Estimates for ideal, clean interfaces

rhombohedral Bi(0001)/monoclinic In$_6$S$_7$(001) interface by surrogate r2SCAN+rVV10 (remark: this method failed a lab check: work of separation) -> ideal work of separation (W$_{sep}$) 0.31 J m⁻²
cubic YZn(111)/monoclinic SrBi$_2$O$_4$(100) interface by surrogate r2SCAN+rVV10 (remark: this method failed a lab check: work of separation) -> ideal work of separation (W$_{sep}$) 1.31 J m⁻²
NaCl-type TbAs(100)/face-centered cubic Pd(111) interface by surrogate r2SCAN+rVV10 -> ideal work of separation (W$_{sep}$) 2.77 J m⁻²
cubic LaRh$_2$(110)/tetragonal TaP(103) interface by surrogate r2SCAN+rVV10 -> ideal work of separation (W$_{sep}$) 3.18 J m⁻²
rhombohedral Y$_2$C(0001)/rhombohedral Sb(0001) interface by surrogate r2SCAN+rVV10 -> ideal work of separation (W$_{sep}$) 1.72 J m⁻²
Sn(100) on CeO2(110) (fluorite structure) by surrogate r2SCAN+rVV10 (remark: this method failed a lab check: a work of adhesion's change between two substrates) -> separation work 1.03 J m⁻²
P63/mmc Pt2Si3(0001) on P-31c Ti6O(0001) by surrogate r2SCAN+rVV10 -> ideal work of separation (W$_{sep}$) 4.24 J m⁻²
tetragonal Mo$_5$Ge$_3$(110)/NaCl-type LiI(110) interface by surrogate r2SCAN+rVV10 (remark: this method failed a lab check: work of separation) -> ideal work of separation (W$_{sep}$) 0.7 J m⁻²
Y(0001) coating on YAlO$_3$(001) by surrogate r2SCAN+rVV10 (remark: this method failed a lab check: a work of adhesion's change between two substrates) -> separation work 2.1 J m⁻²
tetragonal CdSnAs$_2$(110)/orthorhombic CaCl$_2$(110) interface by surrogate r2SCAN+rVV10 -> ideal work of separation (W$_{sep}$) 0.32 J m⁻²
monoclinic NbSb$_2$(001)/zinc-blende BN(100) interface by surrogate r2SCAN+rVV10 (remark: this method failed a lab check: work of separation) -> ideal work of separation (W$_{sep}$) 2.84 J m⁻²
P42/mnm Ti2N(110) on Ibam Ba2ZnBi2(010) by surrogate r2SCAN+rVV10 (remark: this method failed a lab check: work of separation) -> ideal work of separation (W$_{sep}$) 1.45 J m⁻²
Pbcn AlTaO4(010) on Fm-3m Li3Sb(100) by surrogate r2SCAN+rVV10 -> ideal work of separation (W$_{sep}$) 1.69 J m⁻²
Pm-3m Ti3AlC(100) on I-43d Y2C3(100) by surrogate r2SCAN+rVV10 -> ideal work of separation (W$_{sep}$) 3.14 J m⁻²
CsCl-type YAg(111)/cubic LaB$_6$(111) interface by surrogate r2SCAN+rVV10 -> ideal work of separation (W$_{sep}$) 1.79 J m⁻²
hexagonal MoS$_2$(0001)/rhombohedral NdAlO$_3$(01$\bar{1}$2) interface by surrogate r2SCAN+rVV10 -> ideal work of separation (W$_{sep}$) 0.59 J m⁻²
Ir(001) coating on NbO(110) by surrogate r2SCAN+rVV10 (remark: this method has passed no lab check, and failed one on pairs that react) -> separation work 4.2 J m⁻²
tetragonal MnGa(001)/orthorhombic Cu$_3$Sn(001) interface by surrogate r2SCAN+rVV10 -> ideal work of separation (W$_{sep}$) 2.8 J m⁻²
tetragonal CuAl$_2$(101)/hexagonal VP(10$\bar{1}$0) interface by surrogate r2SCAN+rVV10 -> ideal work of separation (W$_{sep}$) 2.12 J m⁻²
MAX-phase Ti$_2$GaN(0001)/cubic FeNi$_3$(111) interface by surrogate r2SCAN+rVV10 -> ideal work of separation (W$_{sep}$) 5.67 J m⁻²
P63/mmc MoS2(0001) on P42/m La2Pd2O5(110) by surrogate r2SCAN+rVV10 -> ideal work of separation (W$_{sep}$) 0.64 J m⁻²
P4/mmm TaRu(110) on Pm-3m YMg(111) by surrogate r2SCAN+rVV10 -> ideal work of separation (W$_{sep}$) 2.87 J m⁻²
cubic PrB$_6$(111)/hexagonal Ti(10$\bar{1}$1) interface by surrogate r2SCAN+rVV10 -> ideal work of separation (W$_{sep}$) 3.77 J m⁻²
hexagonal ScTe(10$\bar{1}$0)/orthorhombic Pd$_3$Te$_2$(110) interface by surrogate r2SCAN+rVV10 -> ideal work of separation (W$_{sep}$) 1.07 J m⁻²
monoclinic Ta$_2$Te$_3$(20$\bar{1}$)/orthorhombic Ti$_3$B$_4$(001) interface by surrogate r2SCAN+rVV10 -> ideal work of separation (W$_{sep}$) 1.41 J m⁻²
orthorhombic Ag$_3$Sn(100)/trigonal Ti$_6$O(10$\bar{1}$0) interface by surrogate r2SCAN+rVV10 -> ideal work of separation (W$_{sep}$) 3.21 J m⁻²
P63/mmc Ta3AlC2(0001) on R-3m Ti5Al2C3(0001) by surrogate r2SCAN+rVV10 -> ideal work of separation (W$_{sep}$) 5.38 J m⁻²
P63/mmc Ru(0001) on Pnnm CuSe2(010) by surrogate r2SCAN+rVV10 -> ideal work of separation (W$_{sep}$) 2.46 J m⁻²
Pnma NiSi(011) on P4/mbm Nb3Si2(110) by surrogate r2SCAN+rVV10 -> ideal work of separation (W$_{sep}$) 3.92 J m⁻²
Ca(001) coating on N-terminated ε-TaN-structured TaN(11$\bar{2}$1) by surrogate r2SCAN+rVV10 (remark: this method has passed no lab check, and failed one on pairs that react) -> separation work 2.41 J m⁻²
loellingite FeAs$_2$(101)/tetragonal SnO$_2$(100) interface by surrogate r2SCAN+rVV10 -> ideal work of separation (W$_{sep}$) 1.17 J m⁻²
rhombohedral BaTiF$_6$(11$\bar{2}$0)/rhombohedral CdCN$_2$(01$\bar{1}$2) interface by surrogate r2SCAN+rVV10 -> ideal work of separation (W$_{sep}$) 0.44 J m⁻²